Estimates for ideal, clean interfaces

formula & theory & remark & result \\
\hline
monoclinic ZrSe3 (001)/cubic Y2O3 (110) stack & ML-estimated r2SCAN+rVV10 & - & interface separation energy 0.5 J/m2 \\
I41/amd MoB(001) on I41/amd Mo2N(001) & ML-estimated r2SCAN+rVV10 & - & interface separation energy 4.5 J/m2 \\
Cd (0001)–Ta2Si (101) interface & ML-estimated r2SCAN+rVV10 & this method has passed no lab check, and failed one on pairs that react & work of interfacial separation per unit area 2.1 J/m2 \\
orthorhombic CuTe (001)/tetragonal SnO2 (100) stack & ML-estimated r2SCAN+rVV10 & this method failed a lab check: work of separation & interface separation energy 0.4 J/m2 \\
fcc Pt (110)/tetragonal CuGaSe2 (101) stack & ML-estimated r2SCAN+rVV10 & this method failed a lab check: work of separation & interface separation energy 2 J/m2 \\
Im-3m W(110) on Fm-3m ScB12(111) & ML-estimated r2SCAN+rVV10 & - & interface separation energy 6.7 J/m2 \\
fcc Au (100)/pyrite-type PdSb2 (100) stack & ML-estimated r2SCAN+rVV10 & - & interface separation energy 1.7 J/m2 \\
tetragonal TeO2 (110)/hexagonal PbI2 (0001) [4H polytype] stack & ML-estimated r2SCAN+rVV10 & - & interface separation energy 0.2 J/m2 \\
tetragonal Sm2O2Te (103)/tetragonal AgAlSe2 (101) stack & ML-estimated r2SCAN+rVV10 & - & interface separation energy 0.8 J/m2 \\
orthorhombic Nb5B6 (010)/tetragonal KInTe2 (211) stack & ML-estimated r2SCAN+rVV10 & this method failed a lab check: work of separation & interface separation energy 2.2 J/m2 \\
Pm-3m NiAl(110) on Pnma Ni2Si(001) & ML-estimated r2SCAN+rVV10 & - & interface separation energy 3.3 J/m2 \\
hexagonal TaB2 (10-11)/hexagonal Y5Ge3 (10-10) stack & ML-estimated r2SCAN+rVV10 & - & interface separation energy 3.1 J/m2 \\